# Output of a DFT surrogate for known or invented materials

According to ML-r²SCAN, La4Al2CoIr (#11) has a K0 of 50 GPa.
According to ML-r²SCAN, RbLi2PO4 (#33) has a K0 of 53 GPa.
According to ML-r²SCAN, Hf5Co4 (C2/m) has a K0 of 142 GPa.
At the ML-r2SCAN+rVV10 level, Ca5RuSnN2 (#164) shows a K0 of 58 GPa.